Neural-network predictions for possibly hypothetical materials (not simulated directly).

the interface between crystalline C₃Cd and a-HfO₂, with 2 O/nm² at the interface was studied in ML-r2SCAN meta-GGA (remark: a learned potential made the glass; this method failed a lab check), where its effective gate work function φm,eff equals 4.40 eV.

Within ML-r2SCAN meta-GGA, the interface between crystalline Ag₃Zr and a-Al₂O₃ (remark: a learned potential made the glass; this method failed a lab check) is found to have an effective gate work function φm,eff of 3.98 eV.

Within ML-r2SCAN meta-GGA, the interface between Sb₃Mo and a-HfO₂ (remark: a learned potential made the glass; this method failed a lab check) is found to have an effective gate work function φm,eff of 4.63 eV.

the interface between Ba₃Hf and a-ZrO₂ was studied in ML-r2SCAN meta-GGA (remark: a learned potential made the glass; this method failed a lab check), where its effective gate work function φm,eff equals 3.55 eV.

Within ML-r2SCAN meta-GGA, the interface between largely disordered Pt₃Zr and a-ZrO₂ (remark: a learned potential made the glass; this method failed a lab check) is found to have an effective gate work function φm,eff of 4.28 eV.

the interface between Cr₃Ti and a-Al₂O₃ was studied in ML-r2SCAN meta-GGA (remark: a learned potential made the glass; this method failed a lab check), where its effective gate work function φm,eff equals 3.87 eV.

the interface between Zr₃Cr and a-ZrO₂ was studied in ML-r2SCAN meta-GGA (remark: a learned potential made the glass; this method failed a lab check), where its effective gate work function φm,eff equals 3.71 eV.

Within ML-r2SCAN meta-GGA, the interface between Ti₃La and a-ZrO₂ (remark: a learned potential made the glass; this method failed a lab check) is found to have an effective gate work function φm,eff of 3.59 eV.

Be3Ru on amorphous Al2O3 was studied in ML-r2SCAN meta-GGA (remark: a learned potential made the glass; this method failed a lab check), where its effective gate work function φm,eff equals 3.73 eV.

Within ML-r2SCAN meta-GGA, In3Ru on amorphous SiO2 (remark: a learned potential made the glass; this method failed a lab check) is found to have an effective gate work function φm,eff of 4.05 eV.

the interface between Ni₃Ta and a-HfO₂ was studied in ML-r2SCAN meta-GGA (remark: a learned potential made the glass; this method failed a lab check), where its effective gate work function φm,eff equals 4.10 eV.

the interface between crystalline Sc₃Zr and a-HfO₂ was studied in ML-r2SCAN meta-GGA (remark: a learned potential made the glass; this method failed a lab check), where its effective gate work function φm,eff equals 3.43 eV.